Pr$_{4}$B$_{4}$O$_{11}$F$_{2}$ (space group C2/c, no. 15) / ML-r²SCAN / Poisson ratio 0.295